Output of a DFT surrogate for materials that may not exist (not calculations):

ML-r2SCAN+rVV10 predicts that amorphous hafnium tantalum oxide (Hf₀.₈₁Ta₀.₁₉O₂.₀₉₅) (remark: a learned potential made the glass) has a density ρ of 9.24 g cm⁻³.

ML-r2SCAN predicts that KYHP3O10 (P-1) has an optical permittivity ε_opt of 2.50.

ML-r2SCAN+rVV10 predicts that ErTlGe₅Te₆Se (R3̄) (remark: 4f levels left out) has an estimated band gap of 0.87 eV.

ML-r2SCAN+rVV10 with HSE06 band edges gives rhombohedral ZnTiO₃ (0001) covered by monoclinic Co₂Al₉ (001) (remark: this method failed a lab check) an n-type Schottky barrier height of 0.70 eV.

ML-HSE06 with spin–orbit coupling gives the InAs₁₋ₓPₓ (x = 0.25)/InₓGa₁₋ₓAs (x = 0.25) heterojunction on a (001) In₀.₂₅Al₀.₇₅P substrate (remark: this method failed a lab check) a conduction band step from the first layer to the second layer of 0.27 eV.

ML-r2SCAN+rVV10 gives a V_Sc[0] center in MgSc₂S₄ (Cmc2₁) (Sc-rich) a formation energy of 8.39 eV.

ML-HSE06 predicts that K3MoO5 (I4/m) has an estimated band gap of 3.69 eV.

ML-r2SCAN+rVV10 with HSE06 band edges predicts that Pt(111) on Y2Si2O7(111) (thortveitite structure) has an n-type Schottky barrier height of 3.35 eV.

ML-r2SCAN predicts that Ca₅Mg₄In₂Pt₄Rh₄ (Immm) has a Drude plasma frequency of 3.35 eV.

ML-DD-RSH-CAM predicts that a Li_Zn center in ZnP₂S₆ (C2/c) (remark: further charges may be stable) has a (0/-) thermodynamic transition level above the valence band edge of 0.69 eV.

ML-r2SCAN predicts that K2SrZr2O6 (I4/mmm) has an optical permittivity ε_opt of 3.51.

ML-DD-RSH-CAM predicts that a S_Cs center in CsYSiS₄ (I4̄) (remark: further charges may be stable) has a (+/0) thermodynamic transition level above the valence band edge of 1.63 eV.

ML-r2SCAN+D3 predicts that a-Se-Te-Sb (42 at.% Te and 15 at.% Sb, balance Se) (remark: a learned potential made the glass) has an estimated energy gap excluding band tails of 0.97 eV.

ML-r2SCAN with HSE06 band edges gives Pd5B2 on 6H-SiC(0001) (remark: this method failed a lab check) an n-type Schottky barrier height of 1.26 eV.

ML-r2SCAN+rVV10 predicts that a-SiBaON (29.8 at.% Si, 12.2 at.% Ba, 30.8 at.% O and 27.3 at.% N) (remark: a learned potential made the glass) has a modulus of elasticity of 87 GPa.

ML-r2SCAN predicts that Ca₂AgZn (P4/mmm) has a Drude plasma frequency of 5.91 eV.

ML-r2SCAN+rVV10 gives orthorhombic NaMgF₃ (001) with a cubic BN (110) overlayer (remark: this method failed a lab check) a work of separation (WoS) of 1.35 J m-2.

ML-r2SCAN with HSE06's shift predicts that amorphous silicon zinc calcium lithium oxide (Zn/(Si+Zn+Ca+Li) = 0.17, Ca/(Si+Zn+Ca+Li) = 0.14, Li/(Si+Zn+Ca+Li) = 0.04) (remark: a learned potential made the glass; this method failed a lab check) has an estimated E_Tauc of 5.40 eV.

ML-r2SCAN+rVV10 predicts that ML PbI₂ in contact with RuAl (110) has an unrelaxed W_sep of 1.23 J m-2.

ML-r2SCAN+rVV10 gives a two-layer CdC₄N₂H₄Cl₂ slab (remark: this method failed a lab check) a reversible work of separation per unit interface area of 0.323 J m-2.

ML-r2SCAN+D3 gives amorphous As25Sb26Se49 (remark: a learned potential made the glass) a formation energy per atom of -0.07 eV per atom.

ML-r2SCAN with HSE06 band edges predicts that a Fᵢ center in CuWF₈ (P6₃/mmc) (in the growth that favours it most) (remark: further charges may be stable) has a ΔH_f (E_F = E_VBM + E_g/2) of 1.66 eV.

ML-r2SCAN+rVV10 predicts that a-Te-In-Sb (30 at.% In and 13 at.% Sb, balance Te) (remark: a learned potential made the glass) has a modulus of elasticity of 25.1 GPa.

ML-r2SCAN predicts that NaCuAl₂ (P4/nmm) has a bulk modulus B of 34.8 GPa.

ML-r2SCAN predicts that Al₇CoSi₇Ni₇Pd₅ (C2/m) has a bulk modulus B of 172 GPa.

ML-r2SCAN gives NaGaSi₃O₈ (P2₁/c) (at 300 K) an isotopically pure lattice thermal conductivity of 2.17 W/(m·K).

ML-r2SCAN with HSE06 band edges gives Ta₃Au on top of ZnO (0001̄) (remark: this method failed a lab check) an n-type Schottky barrier height of 0.18 eV.

ML-r2SCAN+rVV10 gives tetragonal SrZnF₄ (112) with a hexagonal Ti (101̄1) overlayer (remark: this method failed a lab check) a work of separation (WoS) of 2.35 J m-2.

ML-r2SCAN+U gives CaMn₂(P₂O₇)₂ (P1̄) (at 300 K) an isotopically pure lattice thermal conductivity of 2.43 W/(m·K).

ML-r2SCAN gives crystalline Nb3HfC4 on amorphous HfSiO4 (remark: a learned potential made the glass; this method failed a lab check) a Φ_m,eff of 4.40 eV.

an ML model of the study of adsorption in HSE06 (starting from r2SCAN+rVV10's structures) predicts that the (001) surface of HfV4Cu15O18 (P4mm) has a HSE06 adsorption energy of H of -0.32 eV.

ML-r2SCAN gives the AlTaO₄ (201̄) surface (C2/m) (from the bulk band edges) an ionization potential of 7.02 eV.